Machine-learning estimates, not calculations

Formula; System; Functional; Stabilization energy of the pair in Cu_Si(-2) + Ge_Si(0) → Cu_Si–Ge_Si(-2) [eV]
α-quartz SiO2; Cu occupying one Si site immediately neighbouring Ge on the Si sublattice; ML-estimated HSE06; 0.19